Machine-learning estimates, not calculations

1. orthorhombic NiGe(101)/tetragonal CuInSe₂(101) interface: estimated r2SCAN+rVV10 (remark: this method failed a lab check: work of separation) separation work 1.32 J m-2
2. cubic Rh₂P(100)/tetragonal RbN₃(001) interface: estimated r2SCAN+rVV10 (remark: this method failed a lab check: work of separation) separation work 1.22 J m-2
3. P63/mcm Sc5Si3(10-10) on P21/c Ba2Bi2O5(100): estimated r2SCAN+rVV10 (remark: this method failed a lab check: work of separation) separation work 2.31 J m-2
4. Pmmm KAuO2(011) on Pbcm PbO(100): estimated r2SCAN+rVV10 separation work 0.35 J m-2
5. cubic VFeSb(100)/tetragonal LaOF(100) interface: estimated r2SCAN+rVV10 separation work 1.33 J m-2
6. cubic GdSb(100)/cubic Li(111) interface: estimated r2SCAN+rVV10 separation work 1.69 J m-2
7. tetragonal Mo₂B(101)/cubic Cu₃VS₄(110) interface: estimated r2SCAN+rVV10 (remark: this method failed a lab check: work of separation) separation work 2.98 J m-2
8. Pb(001) in contact with KBr(110): estimated r2SCAN+rVV10 (remark: this method failed a lab check: a work of adhesion's change between two substrates) ideal work of separation (W_sep) 0.29 J m-2
9. NiAl(110) in contact with W₅Si₃(101): estimated r2SCAN+rVV10 (remark: this method has passed no lab check, and failed one on pairs that react) ideal work of separation (W_sep) 3.45 J m-2
10. orthorhombic Cr₃C₂(001)/cubic SnTe(100) interface: estimated r2SCAN+rVV10 (remark: this method failed a lab check: work of separation) separation work 2.21 J m-2
11. tetragonal CuAl₂(101)/hexagonal Cr₂AlC(0001) interface: estimated r2SCAN+rVV10 separation work 4.08 J m-2
12. R-3m As(0001) on P-3m1 SrMg2Sb2(0001): estimated r2SCAN+rVV10 (remark: this method failed a lab check: work of separation) separation work 0.48 J m-2
13. cubic MgPd(111)/trigonal Co₂AlSi₂(011̄1) interface: estimated r2SCAN+rVV10 separation work 2.76 J m-2
14. cubic La₂Zr₂O₇(110)/rhombohedral LaAlO₃(101̄4) interface: estimated r2SCAN+rVV10 separation work 1.15 J m-2
15. cubic HfMo₂(100)/cubic LaMg(100) interface: estimated r2SCAN+rVV10 separation work 2.78 J m-2
16. tetragonal In(001)/trigonal SiTe₂(0001) interface: estimated r2SCAN+rVV10 separation work 0.69 J m-2
17. cubic PdAs₂(100)/cubic TiPtSn(100) interface: estimated r2SCAN+rVV10 (remark: this method failed a lab check: work of separation) separation work 2.43 J m-2
18. P42/mnm IrO2(100) on P-31c Ti3O(0001): estimated r2SCAN+rVV10 separation work 7.06 J m-2
19. orthorhombic ScSi(111)/orthorhombic MoO₃(100) interface: estimated r2SCAN+rVV10 (remark: this method failed a lab check: work of separation) separation work 2.47 J m-2
20. tetragonal Zr₃Te(110)/orthorhombic KNbO₃(010) interface: estimated r2SCAN+rVV10 (remark: this method failed a lab check: work of separation) separation work 1.89 J m-2
21. P63/mmc Zr(10-10) on P213 CoSi(110): estimated r2SCAN+rVV10 separation work 3.91 J m-2
22. Fd-3m LaMg2(111) on P-3m1 Li2CeN2(0001): estimated r2SCAN+rVV10 (remark: this method failed a lab check: work of separation) separation work 0.85 J m-2
23. cubic HoTl(100)/cubic GaSb(100) interface: estimated r2SCAN+rVV10 (remark: this method failed a lab check: work of separation) separation work 2.32 J m-2
24. tetragonal ZnGeAs₂(100)/tetragonal CaGeN₂(001) interface: estimated r2SCAN+rVV10 separation work 1.52 J m-2
25. Na(110) in contact with MgGa₂O₄(001): estimated r2SCAN+rVV10 (remark: this method failed a lab check: a work of adhesion's change between two substrates) ideal work of separation (W_sep) 0.61 J m-2
26. tetragonal CuAu(110)/trigonal Ti₆O(101̄0) interface: estimated r2SCAN+rVV10 separation work 4.09 J m-2
27. cubic HgPo(100)/hexagonal Ru(0001) interface: estimated r2SCAN+rVV10 separation work 2.45 J m-2
28. cubic Au(100)/tetragonal VNi₃(001) interface: estimated r2SCAN+rVV10 separation work 3.7 J m-2
29. hexagonal CdBr₂(0001) [4H polytype]/rhombohedral NaHF₂(011̄2) interface: estimated r2SCAN+rVV10 separation work 0.17 J m-2
30. cubic TmAu(110)/tetragonal TiAl₃(101) interface: estimated r2SCAN+rVV10 separation work 2.62 J m-2
31. P42/mnm TaO2(100) on Pnnm PtGe2(110): estimated r2SCAN+rVV10 separation work 0.45 J m-2
32. Al(001) in contact with MoN-terminated MoN(112̄0): estimated r2SCAN+rVV10 (remark: this method has passed no lab check, and failed one on pairs that react) ideal work of separation (W_sep) 3.31 J m-2